Properties predicted by machine learning for materials that may not exist.

- trigonal CaMg2As2 (0001)/tetragonal tin dioxide (110), fit 3: ML-r2SCAN+rVV10 interfacial dipole energy -2.09 eV
- Fm-3m PbSe(110) on Pmn21 Cu3AsS4(010): ML-r2SCAN+rVV10 interfacial dipole energy -0.59 eV
- rhombohedral cadmium chloride (0001)/perovskite gadolinium scandate (110): ML-r2SCAN+rVV10 interfacial dipole energy -0.02 eV
- tetragonal copper aluminum diselenide (101)/cubic germanium (100), fit 2: ML-r2SCAN+rVV10 interfacial dipole energy 0.21 eV